A fitted model's guesses for materials that may not exist (not calculations).

ML-r2SCAN+rVV10 run on tetragonal La5SnBi4 in I4/m, no. 87 finished: 450 nm reflectance = 35.7 %
ML-DFT (r2SCAN) run on Sc2MnIr5B2 in C2/m finished: 450 nm reflectance = 50.2 %
ML-DFT (r2SCAN) run on rhombohedral Mg12Ga6Sn in R-3, no. 148 finished: 450 nm reflectance = 83.1 %
ML-r2SCAN+rVV10 run on monoclinic Sb6P2SSe3 in C2/m, no. 12 finished: 450 nm reflectance = 63.2 %
ML-DFT (r2SCAN) run on monoclinic AgPd2Te2 in C2/m, no. 12 finished: 450 nm reflectance = 35.0 %
ML-DFT (r2SCAN) run on orthorhombic Ca2Cu2Au15 in Imm2, no. 44 finished: 450 nm reflectance = 48.0 %
ML-DFT (r2SCAN) run on tetragonal SrAg6Ge2 in P4/mmm, no. 123 finished: 450 nm reflectance = 57.2 %
ML-DFT (r2SCAN) run on orthorhombic HfInRuCu in Amm2, no. 38 finished: 450 nm reflectance = 48.8 %